Within ML-r2SCAN, a-SiMgSrTiOx (Si:Mg:Sr:Ti = 35:22:22:21) (remark: a learned potential made the glass) is found to have a predicted gap with tail states of 3.49 eV. Within ML-r2SCAN, the dilute limit of Cu doping in zirconium (space group P63/mmc) is found to have an E_sol relative to the pure solute element of 0.58 eV. CGd3SO2F3 (space group P21/c) was studied in ML-r²SCAN+rVV10, where its m_h* equals 5.0 m0. A (001)-oriented surface of Ir2ZnGe2 (space group I4/mmm) was studied in ML-PBEsol, where its vacuum work function equals 4.23 eV. Within ML-r2SCAN, RhNiAs4 (space group P21/c) is found to have an electron-phonon resistivity at 300 K of 51 μΩ cm. V_Cd in ordered Hg0.25Cd0.75Se (space group Pmn21) (in the growth limit that most favours this defect) was studied in ML-r²SCAN+rVV10 with HSE06 band edges (remark: further charges may be stable), where its defect formation energy with E_F halfway between the VBM and CBM equals 1.65 eV. Within ML-r²SCAN+rVV10 with HSE06 band edges, a Rh (111) coating on LaPO4 (001) is found to have an E_c − E_F at the interface of 3.67 eV. Mn2SrOTe2 (space group Pmmn) was studied in ML-r2SCAN, where its CBM effective mass equals 1.72 m0. the junction between Al0.625Ga0.375N and In0.1875Ga0.8125N on a (0001) Al0.625Ga0.375N substrate was studied in ML-HSE06 + SOC (remark: this method failed a lab check), where its valence band discontinuity ΔE_v (positive if higher in Al0.625Ga0.375N) equals -0.78 eV. ordered Al0.75In0.25ZnAu (space group P-3m1) was studied in ML-r2SCAN, where its bulk modulus K equals 99 GPa. MgIn2Ge (space group P4/mmm) was studied in ML-r2SCAN, where its predicted band gap E_g equals 0.00 eV. Within ML-HSE06 + SOC, the junction between Si and Si0.9375Ge0.0625 on a (110) GaAs substrate (remark: this method failed a lab check) is found to have a valence band discontinuity ΔE_v (positive if higher in Si) of -0.03 eV. Within ML-r²SCAN with HSE06's shift, a-Al-Si-O-N (cation ratio Al:Si = 56:44, N/(N+O) = 0.42) (remark: a learned potential made the glass; this method failed a lab check) is found to have a predicted optical band gap (Tauc) of 5.05 eV. Within ML-r²SCAN+rVV10, amorphous niobium zirconium oxide (Zr/(Nb+Zr) = 0.17) (remark: a learned potential made the glass) is found to have a ΔE_f of -2.97 eV per atom. the IrTe2/MoTe2 monolayer junction was studied in ML-r²SCAN+rVV10 with HSE06 band edges (remark: this method failed a lab check), where its E_c − E_F at the interface equals 0.87 eV. P6/mmm SrAg5(0001) on F-43m CdTe(110), fit 2 was studied in ML-r²SCAN+rVV10 (remark: this method failed a lab check), where its work of separation equals 1.00 J m⁻².